Values estimated by a neural network for real and hypothetical materials (not first-principles results):

amorphous SiO₂/HfO₂ with a mixed-oxide dipole layer (50% P, 50% Y) | ML-DFT-r2SCAN (remark: a learned potential made the glass; this method failed a lab check; the HfO2 is largely crystalline) | threshold voltage shift -0.33 V
amorphous SiO₂/HfO₂ with a mixed-oxide dipole layer (50% In, 50% Ce) | ML-DFT-r2SCAN (remark: a learned potential made the glass; this method failed a lab check; the HfO2 is largely crystalline) | threshold voltage shift -0.34 V